# Estimates from a network trained on simulations for possibly hypothetical materials (not first-principles results)

| formula | symmetry | system | method | remark | result |
|---|---|---|---|---|---|
| triclinic CaZnAsI | P1 | - | ML-r2SCAN+rVV10 | - | hole effective mass 0.84 m0 |
| rhombohedral gallium(II) sulfide | R-3m | substitutional F on the S site (F(S)), in the growth limit that most favours this defect | ML-r2SCAN+rVV10 with HSE06 band edges | further charges may be stable | formation energy with the Fermi level at midgap 1.63 eV |